{"compound": "interface of In0.625Ga0.375P0.625Sb0.375 with MgS, strained to GaAs (110)", "method": "ML-HSE06 with spin–orbit coupling", "remark": "this method failed a lab check", "valence band offset ΔEv (positive if lower in MgS) [eV]": 2.5}
{"compound": "intermetallic Pt8Cu2Ga", "space_group": "No. 12", "method": "ML-r2SCAN, quasi-harmonic to first order", "r2SCAN-calculated average linear thermal expansivity at T = 300 K [10⁻⁶/K]": 10}
{"compound": "Ca2LaGaO6", "space_group": "R3", "method": "ML-DFT (r2SCAN)", "εs": 17}
{"compound": "tetragonal GeO2(100) on InAs(110)", "method": "ML-r2SCAN+rVV10 with HSE06 band edges", "valence band offset ΔEv (positive if lower in InAs) [eV]": -3.1}